# ML estimates (not calculations)

* Co3NiPd2O6 (Pmmm, #47): ML-hybrid DFT (HSE06) predicted band gap 0.11 eV
* CdAl2SiSb4 (I-4, #82): ML-DFT (r2SCAN) electronic permittivity by r2SCAN 12.1